Wherever a method is named below, the value is a machine-learned estimate of what it would give, not a calculation or measurement. Some random noise has been added.

Method: ML-predicted HSE06; property: neutral binding energy (referenced to the two isolated neutral defects, positive if pairing is favoured); structure: the first-neighbour pair formed by an interstitial H atom and Sb at a site normally held by B in zinc-blende BAs; value: 0.4 eV.
With exchange and correlation described by ML-predicted HSE06, the pair binding energy (energy of the isolated neutral defects minus that of the neutral pair) for the first-neighbour pair formed by the Cr_Zn substitutional defect and a single Cu interstitial in zinc-blende ZnSe is 0.7 eV.
The short answer is that the ML-predicted HSE06 neutral-pair binding energy (positive when the pair is more stable than its separate neutral parts) for a defect pair in AlAs with the Li-on-Al substitution next to the Ru interstitial is 2.73 eV.
This section concerns rhombohedral LaAlO3 with Mg substituting for La sitting right next to substitutional As on the La site (remark: all defects neutral), whose pair binding energy in ML-predicted HSE06 is 3.9 eV.
Within the ML-predicted HSE06 approximation, the pair binding energy (neutral charge states, negative if unbound) for the nearest-neighbour pair of the S monovacancy and the P-on-S substitution in monolayer MoS2 takes the value about 1.9 eV.
Evaluating the pair binding energy (neutral charge states, negative if unbound) for the nearest-neighbour configuration of S at an interstitial site and the Al_Ga substitutional defect in zinc-blende GaP with ML-predicted HSE06 gives 0.2 eV.
Evaluating the binding energy for the nearest-neighbour pair of interstitial H and Be on the Zr sublattice in ZrO2 (P21/c) (remark: all defects neutral) with ML-predicted HSE06 gives about 4.57 eV.
Method: ML-predicted HSE06; property: defect-pair binding energy; structure: the Sc vacancy directly beside Ti substituting for Sc in bixbyite Sc2O3 (remark: all defects neutral); value: 3.9 eV.
The binding energy (separated minus paired, all defects neutral) that ML-predicted HSE06 assigns to one Zr atom in an interstitial position and a single H interstitial in adjacent positions in the CdTe lattice is 2.1 eV.
Within the ML-predicted HSE06 approximation, the association energy (energy released on pairing, with all species neutral) for the product of an interstitial Na atom falling into a vacancy left by a missing O atom in hexagonal La2O3 takes the value about 1.7 eV.
The ML-predicted HSE06 result for the binding energy (cost of moving the two defects far apart, all species neutral) of a single N interstitial directly beside an extra Pd atom between lattice sites in α-quartz SiO2 is 3.8 eV.
ML-predicted HSE06 defect binding energy (pair and separate parts all uncharged, positive means bound) for the F interstitial and Ca on the Ge sublattice on neighbouring sites in quartz-type GeO2: about 1.79 eV.
Here the binding energy (drop in energy from two distant neutral defects to one neutral pair) for the nearest-neighbour pair of the Se-on-S substitution and substitutional Mg on the W site in monolayer WS2 is given by ML-predicted HSE06 as 0.44 eV.
ML-predicted HSE06 | the first-neighbour pair formed by one Zr atom adsorbed on the sheet and an extra Pd atom on the monolayer in monolayer MoSe2 | neutral binding energy (referenced to the two isolated neutral defects, positive if pairing is favoured) | about 1.0 eV
ML-predicted HSE06 predicts the association energy (energy released on pairing, with all species neutral) for a complex of interstitial Cu and a single Zn atom replacing Sn at nearest-neighbour separation in litharge-type SnO to be 0.5 eV.
ML-predicted HSE06 predicts the association energy (energy released on pairing, with all species neutral) for the nearest-neighbour configuration of the vanadium interstitial and the Al_i defect in BAs to be 1.0 eV.
For the pairwise binding energy for the B interstitial and one C atom in an interstitial position side by side in ZrO2 (remark: all defects neutral), the ML-predicted HSE06 value is about 2.4 eV.
ML-predicted HSE06 binding energy (drop in energy from two distant neutral defects to one neutral pair) for a defect pair in bulk 2H-WS2 with the Mn_W substitutional defect next to Mo occupying one W site: 0.5 eV.
